Wherever a method is named below, the value is a machine-learned estimate of what it would give, not a calculation or measurement. Some random noise has been added.

The pairwise binding energy obtained with ML-predicted HSE06 for a single Y atom replacing Si directly beside one Sb atom in place of a host O atom in SiO2 (remark: all defects neutral) is 3.6 eV.
With the ML-predicted HSE06 functional, the pairwise binding energy for a defect pair in Ge (Fd-3m) with the Au_i defect next to substitutional Mn on the Ge site (remark: all defects neutral) works out to 1.7 eV.
When a single Ru interstitial at the interface that Ge(001) forms with HfSn (remark: an idealized interface) is treated with ML-predicted r2SCAN, the segregation energy (negative when the best interface site is more stable than a site inside the semiconductor) is -3.2 eV.
The interstitial trapping energy for the complex formed when the Hf_i defect joins a monovacancy with two Se substituted in its first shell in germanium (remark: all defects neutral), according to ML-predicted HSE06, is about 2.5 eV.
For Rh(001) in contact with HfO2(100) (polar orthorhombic hafnia structure) across an interface containing 0.54 ML of H (remark: not checked against measurements), the impurity-modified work of separation at the ML-predicted r2SCAN level of theory is 0.6 J/m².
The value we adopt for the ML-predicted r2SCAN film-substrate work of separation (including relaxation, with the impurity remaining on the surface where it is more stable) of the Ag(111)/Co2Si-type Ni2Si(210) junction incorporating H impurities at 1.4e15 cm⁻² (remark: not checked against measurements) is 0.79 J/m².
Note that the ML-predicted HSE06 complex binding energy (sum of the two neutral formation energies minus that of the neutral pair) for the nearest-neighbour configuration of Ca on a host lattice site and the Pt_i defect in silicon is about 2.63 eV.
Checked the ML-predicted r2SCAN interfacial segregation energy for a substitutional S atom at an interface site in the Ga (α-gallium)/Si(001) stack (remark: an idealized interface) and got -2.5 eV.
Within ML-predicted r2SCAN, the work of separation (relaxed, with the impurity staying on whichever surface gives the lower energy) for NiAl(110) on Y-ended YB2(11-21) (aluminium diboride structure) with 9.7 atoms of H per square nanometre where the two meet (remark: not checked against measurements) comes to about 0.8 J/m².
